Predictions of a model fitted to DFT for possibly hypothetical materials (not calculations)

According to ML-DFT (r2SCAN), La2SrZrO6 [R-3m, No. 166] (temperature: 300) has a κ_L (avg., isotopically pure, 300 K, r2SCAN-BTE) of 3.17 W m-1 K-1. At the ML-r2SCAN+rVV10 level, Th(TeO3)2 [P21/c] (temperature: 300) shows a κ_L (avg., isotopically pure, 300 K, r2SCAN-BTE) of 1.61 W m-1 K-1. According to ML-DFT (r2SCAN), Rh2SnGeN4 [Pmn21, No. 31] has a κ_L (avg., isotopically pure, 300 K, r2SCAN-BTE) of 29.7 W m-1 K-1. According to ML-DFT (r2SCAN), Lu7YO12 [I212121] (at 300 K) has a k_L (no isotope scattering) of 11.9 W m-1 K-1. At the ML-DFT (r2SCAN) level, hafnium ditelluride (HfTe2) [I-4, No. 82] (temperature: 300) shows a κ_L (avg., isotopically pure, 300 K, r2SCAN-BTE) of 2.66 W m-1 K-1. According to ML-r2SCAN+rVV10, NaBa4LaSe6 [I41/amd, No. 141] (temperature: 300) has a κ_L (avg., isotopically pure, 300 K, r2SCAN-BTE) of 3.5 W m-1 K-1. According to ML-DFT (r2SCAN), As4H24C9N3O15 [Cmce, No. 64] has a κ_L (avg., isotopically pure, 300 K, r2SCAN-BTE) of 1.34 W m-1 K-1. At the ML-r2SCAN+rVV10 level, BaP2PtSe6 [C2/c, No. 15] (calculated at 300 K) shows a k_L (no isotope scattering) of 0.81 W m-1 K-1. According to ML-r2SCAN+rVV10, Ba4TeSeS2 [P2/m] (at 300 K) has a k_L (no isotope scattering) of 3.4 W m-1 K-1. According to ML-DFT (r2SCAN), CdAl2Te4 [I-4, No. 82] has a κ_L (avg., isotopically pure, 300 K, r2SCAN-BTE) of 3.8 W m-1 K-1. At the ML-DFT (r2SCAN) level, CaZnO2 [Pnma] (at 300 K) shows a k_L (no isotope scattering) of 4.1 W m-1 K-1. At the ML-DFT (r2SCAN) level, AgCoZn2Au2Si2Te8 [P-4] (temperature: 300) shows a κ_L (avg., isotopically pure, 300 K, r2SCAN-BTE) of 0.54 W m-1 K-1. According to ML-DFT (r2SCAN), Ba2MgTeO6 [P21] (at 300 K) has a k_L (no isotope scattering) of 3.15 W m-1 K-1. According to ML-r2SCAN+rVV10, HgCa2Te3 [Cc, No. 9] has a κ_L (avg., isotopically pure, 300 K, r2SCAN-BTE) of 0.48 W m-1 K-1. At the ML-r2SCAN+rVV10 level, Cs2HfTe3 [I-42m] shows a κ_L (avg., isotopically pure, 300 K, r2SCAN-BTE) of 0.34 W m-1 K-1. According to ML-DFT (r2SCAN), Cu9Mg3SnSb3Se13 [R3] (temperature: 300) has a κ_L (avg., isotopically pure, 300 K, r2SCAN-BTE) of 0.56 W m-1 K-1. According to ML-r2SCAN+rVV10, Ta3NbTl8Se22 [P21, No. 4] (temperature: 300) has a κ_L (avg., isotopically pure, 300 K, r2SCAN-BTE) of 0.260 W m-1 K-1. At the ML-r2SCAN+rVV10 level, MgZn3Te4 [Amm2] shows a κ_L (avg., isotopically pure, 300 K, r2SCAN-BTE) of 12.2 W m-1 K-1. According to ML-DFT (r2SCAN), Sr2ZrGeO6 [P21/c, No. 14] (calculated at 300 K) has a k_L (no isotope scattering) of 4.1 W m-1 K-1. According to ML-DFT (r2SCAN), In3BI4O12 [P-1] (at 300 K) has a k_L (no isotope scattering) of 1.95 W m-1 K-1. According to ML-r2SCAN+rVV10, KAt [Pm-3m] (at 300 K) has a k_L (no isotope scattering) of 0.91 W m-1 K-1. According to ML-DFT (r2SCAN), Ba2Cu2ZrS5 [P3m1, No. 156] (calculated at 300 K) has a k_L (no isotope scattering) of 1.80 W m-1 K-1. At the ML-DFT (r2SCAN) level, tin selenide (SnSe) [Pnma, No. 62] (calculated at 300 K) shows a k_L (no isotope scattering) of 1.76 W m-1 K-1. At the ML-DFT (r2SCAN) level, YSi3O [P-3m1, No. 164] (temperature: 300) shows a κ_L (avg., isotopically pure, 300 K, r2SCAN-BTE) of 19.5 W m-1 K-1. At the ML-DFT (r2SCAN) level, In2SnTe [I-42d, No. 122] shows a κ_L (avg., isotopically pure, 300 K, r2SCAN-BTE) of 4.2 W m-1 K-1. According to ML-r2SCAN+rVV10, Al10Sn2Ge3S5 [P1, No. 1] (temperature: 300) has a κ_L (avg., isotopically pure, 300 K, r2SCAN-BTE) of 11.2 W m-1 K-1. According to ML-DFT (r2SCAN), Mg16ThSi7O32 [P-43m, No. 215] (calculated at 300 K) has a k_L (no isotope scattering) of 7.4 W m-1 K-1. At the ML-r2SCAN+rVV10 level, NaBi3S5 [C2/m] (at 300 K) shows a k_L (no isotope scattering) of 1.02 W m-1 K-1. According to ML-r2SCAN+U, In3GaNi4W4O24 [P42/m, No. 84] (calculated at 300 K) has a k_L (no isotope scattering) of 2.92 W m-1 K-1. At the ML-r2SCAN+U level, cobalt tantalate (CoTa2O6) [Pbcn, No. 60] (calculated at 300 K) shows a k_L (no isotope scattering) of 5.8 W m-1 K-1. At the ML-DFT (r2SCAN) level, Mg2MnIn3O8 [C2/m] (at 300 K) shows a k_L (no isotope scattering) of 16.6 W m-1 K-1. At the ML-DFT (r2SCAN) level, K2SrP4O12 [I-4] (at 300 K) shows a k_L (no isotope scattering) of 1.10 W m-1 K-1.